# Output of a DFT surrogate for real and hypothetical materials (not simulated directly)

At the ML-r2SCAN+rVV10 level, CaPbCl₄ (I4₁/amd) shows an effective mass of conduction electrons within the a–b plane of 0.8 m_0.
According to ML-r2SCAN+U, BaCuFeO₃ (I4/mmm) has an effective mass of conduction electrons within the a–b plane of 4 m_0.